# Properties predicted by machine learning for materials that may not exist

When amorphous La54Hf46 oxynitride with 15% N is calculated with ML-r²SCAN (remark: a learned potential made the glass), the static relative permittivity ε<sub>r</sub> is 23.6. We ran ML-r²SCAN on amorphous Ir65La19Si16 oxide (remark: a learned potential made the glass) and found that its static relative permittivity ε<sub>r</sub> is 14.6. When Se-Te-Ge glass (36 at.% Te and 6 at.% Ge, balance Se) is calculated with ML-r²SCAN (remark: a learned potential made the glass), the static relative permittivity ε<sub>r</sub> is 18.8. We ran ML-r²SCAN on Te-Si-S glass (41 at.% Si and 9 at.% S, balance Te) (remark: a learned potential made the glass) and found that its static relative permittivity ε<sub>r</sub> is 9.8. We ran ML-r²SCAN on zinc germanium gallium tungsten oxide glass (Ge/(Zn+Ge+Ga+W) = 0.25, Ga/(Zn+Ge+Ga+W) = 0.23, W/(Zn+Ge+Ga+W) = 0.22) (remark: a learned potential made the glass) and found that its static relative permittivity ε<sub>r</sub> is 10.0. When AlTiSiBON glass (23.1 at.% Al, 10.1 at.% Ti, 3.7 at.% Si, 3.7 at.% B, 42.8 at.% O and 16.6 at.% N) is calculated with ML-r²SCAN (remark: a learned potential made the glass), the static relative permittivity ε<sub>r</sub> is 12.1. When amorphous Te85Al13Ge2 oxide is calculated with ML-r²SCAN (remark: a learned potential made the glass), the static relative permittivity ε<sub>r</sub> is 19.1. When aluminum hafnium silicon oxide glass (Hf/(Al+Hf+Si) = 0.37, Si/(Al+Hf+Si) = 0.21) is calculated with ML-r²SCAN (remark: a learned potential made the glass), the static relative permittivity ε<sub>r</sub> is 10.7. When indium hafnium tin oxide glass (Hf/(In+Hf+Sn) = 0.32, Sn/(In+Hf+Sn) = 0.15) is calculated with ML-r²SCAN (remark: a learned potential made the glass), the static relative permittivity ε<sub>r</sub> is 16.9. We ran ML-r²SCAN on ZnYON glass (30 at.% Zn, 19.2 at.% Y, 34.5 at.% O and 16.2 at.% N) (remark: a learned potential made the glass) and found that its static relative permittivity ε<sub>r</sub> is 17.5. When amorphous Na66Mo20Mg14 oxynitride with 64% N is calculated with ML-r²SCAN (remark: a learned potential made the glass), the static relative permittivity ε<sub>r</sub> is 10.1. When Se-As-Te-S glass (23 at.% As, 10 at.% Te and 4 at.% S, balance Se) is calculated with ML-r²SCAN (remark: a learned potential made the glass), the static relative permittivity ε<sub>r</sub> is 12.2. We ran ML-r²SCAN on aluminum gallium tungsten oxide glass (Ga/(Al+Ga+W) = 0.38, W/(Al+Ga+W) = 0.21) (remark: a learned potential made the glass) and found that its static relative permittivity ε<sub>r</sub> is 9.3. We ran ML-r²SCAN on lead tellurium bismuth titanium oxide glass (Te/(Pb+Te+Bi+Ti) = 0.28, Bi/(Pb+Te+Bi+Ti) = 0.25, Ti/(Pb+Te+Bi+Ti) = 0.1) (remark: a learned potential made the glass) and found that its static relative permittivity ε<sub>r</sub> is 22.1. When germanium lanthanum tantalum oxide glass (La/(Ge+La+Ta) = 0.27, Ta/(Ge+La+Ta) = 0.2) is calculated with ML-r²SCAN (remark: a learned potential made the glass), the static relative permittivity ε<sub>r</sub> is 13.6. We ran ML-r²SCAN on tellurium bismuth zirconium hafnium oxide glass (Bi/(Te+Bi+Zr+Hf) = 0.42, Zr/(Te+Bi+Zr+Hf) = 0.05, Hf/(Te+Bi+Zr+Hf) = 0.03) (remark: a learned potential made the glass) and found that its static relative permittivity ε<sub>r</sub> is 24.3. We ran ML-r²SCAN on amorphous Mo92Lu8 oxide (remark: a learned potential made the glass) and found that its static relative permittivity ε<sub>r</sub> is 12.4. When amorphous Sn76Ga15Ge9 oxide is calculated with ML-r²SCAN (remark: a learned potential made the glass), the static relative permittivity ε<sub>r</sub> is 13.9. When amorphous Te71La29 oxide is calculated with ML-r²SCAN (remark: a learned potential made the glass), the static relative permittivity ε<sub>r</sub> is 18.3. When Se-Ge-P-Te glass (22 at.% Ge, 20 at.% P and 8 at.% Te, balance Se) is calculated with ML-r²SCAN (remark: a learned potential made the glass), the static relative permittivity ε<sub>r</sub> is 11.2. We ran ML-r²SCAN on IWO glass (In:W = 70:30) (remark: a learned potential made the glass) and found that its static relative permittivity ε<sub>r</sub> is 15.7. We ran ML-r²SCAN on Se-S-Te-Ge glass (21 at.% S, 15 at.% Te and 14 at.% Ge, balance Se) (remark: a learned potential made the glass) and found that its static relative permittivity ε<sub>r</sub> is 10.1. We ran ML-r²SCAN on amorphous Hf82Si18 oxynitride with 50% N (remark: a learned potential made the glass) and found that its static relative permittivity ε<sub>r</sub> is 21.3. When lanthanum zirconium germanium oxide glass (Zr/(La+Zr+Ge) = 0.3, Ge/(La+Zr+Ge) = 0.07) is calculated with ML-r²SCAN (remark: a learned potential made the glass), the static relative permittivity ε<sub>r</sub> is 24.1.